Estimates, from a fitted model

For each compound: ML-estimated band gap E_g [electron volts]; ML-estimated atomic volume [Å³]; ML-estimated θ_D [K]; ML-estimated heat conductivity [W/(m K)]
Rb2Zn0.04Sn2Hg2.96S8 is 2.46 28.1 156 0.50
CoCs2Ge2Se12Yb4 is 1.35 27.8 167 0.64
SrMnH9 (P63/mmc, hexagonal) is 2.67 9.01 433 2.27
CuGa0.91In0.09S2 is 2.34 19.01 341 4.47
NaCdSbTe3 is 1.05 31.3 147 0.455
Ni3Bi6S10I is 0.68 22.8 200 0.72
K2RuO3 is 0.68 16.46 293 2.41
La4PtO7 (C2/m, monoclinic) is 2.36 15.38 345 2.80
Ce2MgSe4 (I-43d) is 2.08 26.6 233 1.33
CaYb2S4 is 2.52 23.1 277 2.13
TlCd2I5 is 2.88 37.9 109 0.373
Fe1.49Al1.49O4 is 2.46 9.96 602 6.7
Ba2MnAg1.86S0.2Se1.8O2 is 1.23 20.2 216 1.13
Sr2La0.96Sm0.04TaO6 is 4.60 14.90 383 1.76
ReSi6P2H18Cl4 is 4.05 14.60 219 1.93
CsCdSn2Br11 is 2.82 34.2 123 0.409
KTbTe2 is 2.23 35.3 187 1.85
CuBi0.4Ga0.6Se2 is 1.15 23.2 210 1.17
CdGe0.75Sn0.25P2 is 1.58 22.9 322 5.7
YAl3Cl12 is 6.66 29.5 178 0.97
Co2Ge0.97V0.03O4 is 3.10 10.40 518 4.57
Ba3Ti2O5F4 (I4/mmm, tetragonal) is 3.56 14.27 346 1.90
Sr3P1.44As2.56 is 0.96 27.6 265 1.24
P2Re3O11 is 1.38 12.04 405 8.3
AgAl0.13Ga0.87O2 is 2.61 12.22 374 4.03
RbTaMoO6 (Fd-3m, cubic) is 3.23 15.57 336 1.85
AgBr2SSb is 2.07 26.7 153 0.340
NiSiS3 is 1.48 18.24 295 4.91
SbCPt is 0.79 16.55 324 16.3
Al2MgSe2Te2 is 2.94 28.0 224 2.21
Sc1.96Y0.04S3 is 2.16 21.0 409 3.03
CsGdMgTe3 is 2.47 37.4 147 0.77